Formula; Theory; Energy per unit interface area [J/m2]
AuGa/GaP(001) Schottky contact; ML-r2SCAN meta-GGA; 0.85